Machine-learning estimates, not calculations

At the ML-estimated r2SCAN+rVV10 level, a L12 HfIr₃(100)/cubic PmPo(100) junction shows a work of separation per unit area of 3.17 J m-2.
At the ML-estimated r2SCAN+rVV10 level, Fm-3m ThN(100) on P-31m Li2ZrF6(10-11) (remark: this method failed a lab check: work of separation) shows a work of separation per unit area of 0.86 J m-2.
According to ML-estimated r2SCAN+rVV10, Pm-3m YPt3(110) on F-43m BN(110) (remark: this method failed a lab check: work of separation) has a work of separation per unit area of 1.88 J m-2.
At the ML-estimated r2SCAN+rVV10 level, an orthorhombic PdSi(011)/tetragonal MoO₂(101) junction shows a work of separation per unit area of 1.92 J m-2.
According to ML-estimated r2SCAN+rVV10, Pnnm FeP2(001) on F-43m BN(110) has a work of separation per unit area of 1.23 J m-2.
At the ML-estimated r2SCAN+rVV10 level, a body-centered tetragonal In(110)/tetragonal InPS₄(100) junction (remark: this method failed a lab check: work of separation) shows a work of separation per unit area of 0.57 J m-2.
According to ML-estimated r2SCAN+rVV10, a tetragonal BaTiO₃(110)/cubic AlP(110) junction has a work of separation per unit area of 1.83 J m-2.
At the ML-estimated r2SCAN+rVV10 level, a cubic NiAl(110)/cubic TbHg(100) junction shows a work of separation per unit area of 2.63 J m-2.
According to ML-estimated r2SCAN+rVV10, a tetragonal Ta₂Si(112)/CsCl-type SmRh(111) junction has a work of separation per unit area of 4.21 J m-2.
At the ML-estimated r2SCAN+rVV10 level, a NaTl-type LiGa(111)/tetragonal Cr₅B₃(112) junction shows a work of separation per unit area of 2.67 J m-2.
At the ML-estimated r2SCAN+rVV10 level, Im-3m Nb(110) on R-3m RbSmSe2(10-14) (remark: this method failed a lab check: work of separation) shows a work of separation per unit area of 1.42 J m-2.
According to ML-estimated r2SCAN+rVV10, a cubic Co₂MnSi(211)/cubic KMgF₃(100) junction (remark: this method failed a lab check: work of separation) has a work of separation per unit area of 0.59 J m-2.
At the ML-estimated r2SCAN+rVV10 level, a rock-salt PaAs(100)/rhombohedral PdCoO₂(011̄2) junction shows a work of separation per unit area of 2.73 J m-2.
At the ML-estimated r2SCAN+rVV10 level, a tetragonal TaO₂(100)/rhombohedral AlF₃(101̄4) junction (remark: this method failed a lab check: work of separation) shows a work of separation per unit area of 2.04 J m-2.
According to ML-estimated r2SCAN+rVV10, a γ′-Cu₃Al(100)/B2 ErMg(111) junction has a work of separation per unit area of 2.72 J m-2.
According to ML-estimated r2SCAN+rVV10, an orthorhombic Fe₃Al₂Si₄(001)/hexagonal CaAgAs(101̄0) junction (remark: this method failed a lab check: work of separation) has a work of separation per unit area of 2.21 J m-2.